A fitted model's guesses for real and hypothetical materials.

We ran ML-r2SCAN on WCu deposited on HfSiO4 (remark: a learned potential made the glass) and found that its W_sep (unrelaxed) is 1.0 J/m^2.

We ran ML-r2SCAN on crystalline NbAlN2 deposited on ZrO2 (remark: a learned potential made the glass) and found that its W_sep (unrelaxed) is 3.1 J/m^2.

We ran ML-r2SCAN on LuNb on amorphous HfSiO4 (remark: a learned potential made the glass) and found that its W_sep (unrelaxed) is 2.8 J/m^2.

When AuCu deposited on HfSiO4 is calculated with ML-r2SCAN (remark: a learned potential made the glass), the W_sep (unrelaxed) is 0.5 J/m^2.

When largely disordered Hf3Ni on amorphous HfO2 with 4.5 O/nm² between them is calculated with ML-r2SCAN (remark: a learned potential made the glass), the W_sep (unrelaxed) is 3.9 J/m^2.

When Al3Hf deposited on HfO2, with 2 interfacial O atoms per nm² is calculated with ML-r2SCAN (remark: a learned potential made the glass), the W_sep (unrelaxed) is 2.7 J/m^2.

When ZrTa deposited on SiO2 is calculated with ML-r2SCAN (remark: a learned potential made the glass), the W_sep (unrelaxed) is 2.9 J/m^2.

When TiPt deposited on HfO2 is calculated with ML-r2SCAN (remark: a learned potential made the glass), the W_sep (unrelaxed) is 3.4 J/m^2.

We ran ML-r2SCAN on AlW deposited on ZrO2 (remark: a learned potential made the glass) and found that its W_sep (unrelaxed) is 2.3 J/m^2.

When ScMo on amorphous SiO2 is calculated with ML-r2SCAN (remark: a learned potential made the glass), the W_sep (unrelaxed) is 3.1 J/m^2.

When crystalline W3AlC4 deposited on Al2O3, with 2 interfacial O atoms per nm² is calculated with ML-r2SCAN (remark: a learned potential made the glass), the W_sep (unrelaxed) is 2.2 J/m^2.

When PdC deposited on ZrO2 is calculated with ML-r2SCAN (remark: a learned potential made the glass), the W_sep (unrelaxed) is 1.5 J/m^2.

We ran ML-r2SCAN on crystalline Mg on amorphous SiO2 (remark: a learned potential made the glass) and found that its W_sep (unrelaxed) is 1.3 J/m^2.

We ran ML-r2SCAN on BiCu on amorphous ZrO2 with 7 O/nm² between them (remark: a learned potential made the glass) and found that its W_sep (unrelaxed) is 2.3 J/m^2.

When Sb3Ni deposited on ZrO2 is calculated with ML-r2SCAN (remark: a learned potential made the glass), the W_sep (unrelaxed) is 0.2 J/m^2.

When Co3Au on amorphous Al2O3 is calculated with ML-r2SCAN (remark: a learned potential made the glass), the W_sep (unrelaxed) is 0.9 J/m^2.